Estimates, from a fitted model

For each compound: ML-estimated Debye temperature [K]; ML-estimated melting temperature [K]
La3Ni3Sn4: 250, 1457
Hf0.18Ho0.82: 190, 1681
Ca0.12Sr0.88Pd3P: 230, 1458
Pr0.882Nd0.098Sb0.81Te1.21 [P4/nmm]: 220, 1708
Li0.5376S1.7024In1.38Ag0.38: 240, 1054
LuAlBi: 200, 1496
YbNi0.4Co1.6Pb: 200, 1193
OsSi2: 490, 1932